Surrogate-model predictions

Task: estimate the ML-r²SCAN+rVV10 result for P-421c Pd4Se(001) on R-3c Al2O3(11-23) (remark: this method failed a lab check: work of separation).
Answer: work of separation (WoS) 1.75 J m-2

Q: What does ML-r²SCAN+rVV10 give for Ti<sub>5</sub>Se<sub>4</sub>(100) on top of ZrTe<sub>2</sub>(0001)?
A: The work of separation (WoS) is 0.4 J m-2.